Estimated by a model fitted to DFT

| Crystal | Case | Functional | Remark | Transition level above valence band (+1/0) [eV] |
|---|---|---|---|---|
| GaN | Na–Ge complex (NaGa–GeGa) | ML-predicted HSE06 | shallow levels aren't counted | 0.24 |